Machine-learning estimates for known or invented materials

non-crystalline Ge26As21Te47Se6 (at.%)
functional: ML-DFT (r2SCAN)
remark: a learned potential made the glass
ε(0): 21

TaW on amorphous ZrO2 with 4.5 O/nm² between them
functional: ML-DFT (r2SCAN)
remark: a learned potential made the glass; this method failed a lab check
effective metal work function: 4.0 eV

AlAs0.5625Sb0.4375/InAs0.25P0.75 interface, strained to In0.8125Ga0.1875As (001)
functional: ML-HSE06 + spin-orbit coupling
remark: this method failed a lab check
conduction band offset ΔEc (positive if lower in AlAs0.5625Sb0.4375): -0.7 eV

ScMn6Ga6 [C2]
functional: ML-DFT (r2SCAN)
G: 60 GPa

Ge9O10 [P-1]
functional: ML-r2SCAN+U
average electron effective mass: 0.9 m₀

orthorhombic barium iodide (001)/orthorhombic zinc silicon nitride (100) interface
functional: ML-r2SCAN+rVV10
remark: this method failed a lab check
work per unit area to separate the interface into two free surfaces: 0.7 J/m²

a-Ni64Co36 (at.%)
functional: ML-DFT (r2SCAN)
remark: a learned potential made the glass
mass density (ρ): 9.0 g/cm3

Sr4HfN4 [P-1], (-111) surface
functional: ML-DFT (r2SCAN)
ionization energy: 2.0 eV

cubic strontium titanate (110) with a tetragonal NbRu(110) overlayer
functional: ML-r2SCAN+rVV10 with HSE06 band edges
remark: this method failed a lab check
electron Schottky barrier: 0.1 eV

Y6MnSe10 [R-3m]
functional: ML-r2SCAN+rVV10
average electron effective mass: 0.6 m₀

Cd(0001) on ZrO2(111) (baddeleyite structure)
functional: ML-r2SCAN+rVV10 with HSE06 band edges
electron Schottky barrier: 1.0 eV

HoTaC4 [P6/mmm]
functional: ML-DFT (r2SCAN)
intraband plasma energy at the r2SCAN level: 5.7 eV

non-crystalline As17Te59S24 (at.%)
functional: ML-r2SCAN+D3
remark: a learned potential made the glass
estimated electronic gap not counting tail states: 1.1 eV

K3V2O7 [I4/mmm], K vacancy (Va_{K}) diffusion, ion charge: 2, path: the easiest
functional: ML-r2SCAN+U on a learned potential's paths
diffusion energy barrier: 0.7 eV

germanium/AlAs0.75Sb0.25 interface, strained to MgS (001)
functional: ML-HSE06 + spin-orbit coupling
remark: this method failed a lab check
valence band offset ΔEv (positive if lower in AlAs0.75Sb0.25): 0.6 eV

non-crystalline SnO2–ZnO–ZrO2 (55 mol% SnO2, 37 mol% ZnO, 8 mol% ZrO2)
functional: ML-r2SCAN+rVV10
remark: a learned potential made the glass
Young's modulus: 120 GPa

amorphous SiO2/HfO2 with a mixed-oxide dipole layer (50% V, 50% Yb)
functional: ML-DFT (r2SCAN)
remark: a learned potential made the glass; this method failed a lab check; the HfO2 is largely crystalline
gate threshold voltage shift: -0.12 V

tetragonal bismuth oxychloride (001)/tetragonal Ga2AsP(112) [zincblende (110)] interface
functional: ML-r2SCAN+rVV10
remark: this method failed a lab check
work per unit area to separate the interface into two free surfaces: 0.2 J/m²

cubic praseodymium nitride (100) covered by triclinic Fe3Al2Si3(001)
functional: ML-r2SCAN+rVV10 with HSE06 band edges
remark: 4f levels left out
valence band offset ΔEv (positive if lower in PrN): 0.7 eV

non-crystalline Ga2O3–Y2O3 (56 mol% Ga2O3, 44 mol% Y2O3)
functional: an ML model of a learned potential
mass density (ρ): 4.7 g/cm3

In0.375Al0.625As/GaAs0.0625Sb0.9375 interface, strained to In0.875Al0.125As (001)
functional: ML-HSE06 + spin-orbit coupling
remark: this method failed a lab check
conduction band offset ΔEc (positive if lower in In0.375Al0.625As): 0.1 eV

SrLa2PtO5 [Pmn21]
functional: ML-hybrid DFT (HSE06)
estimated band gap: 3.7 eV

Na4MgGeCl6 [P21/c]
functional: ML-DFT (r2SCAN)
average electron effective mass: 1.0 m₀

non-crystalline Ca0.68Zr0.32O0.7N0.41
functional: ML-r2SCAN+rVV10
remark: a learned potential made the glass
Young's modulus: 84 GPa